| Compound | Symmetry | Theory | Result |
|---|---|---|---|
| AuLiTe | F-43m | ML-DFT (r2SCAN) | electron-phonon resistivity at 300 K 49 μΩ cm |
| La2V2Ge3 | P2/m | ML-DFT (r2SCAN) | intraband plasma frequency 1.46 eV |